Compound; Symmetry; Case; Theory; Remark; Transition level above valence band (+1/0) [eV]
rhombohedral Ba3O8Ta2; R-3m; O_i; ML-HSE06 hybrid DFT; further charges may be stable; 0.82
orthorhombic InO4V; Cmcm; Cl_O; ML-r²SCAN with HSE06 band edges; further charges may be stable; 2.97